Estimates, from a fitted model

# ML-estimated θ_D [kelvins]; ML-estimated melting point [kelvins]; ML-estimated rigidity modulus [GPa]; ML-estimated formation enthalpy [eV per atom]
Te3Sn: 149, 776, 12.7, -0.17
MoTa2 (Fd-3m): 307, 2869, 79, -0.11
Pt3Mo7 (P63mc): 361, 2094, 104, -0.18
Sr3Si4Ge4: 318, 1152, 35.7, -0.40
Ba5Ge2As6: 216, 1475, 21.3, -1.00
SrCoNi (P213): 225, 1038, 22.6, 0.00
ErGe2Rh2: 310, 1862, 62, -0.89
Y5Nb2As3Fe3O11: 385, 1834, 57, -2.63
Pd4SiY: 303, 1716, 55, -0.85
GePtAu: 195, 1035, 32.7, -0.24
Dy0.05Y0.95: 234, 1663, 24.9, -0.08
NdNi6Si6: 509, 1658, 90, -0.59
BaCo2Pb2: 167, 1101, 21.4, -0.10
CaMgIn: 265, 1022, 21.4, -0.37
BaMgAsCl: 274, 1426, 24.4, -1.73
Ir0.91Se1.95S0.05: 246, 1491, 47.3, -0.40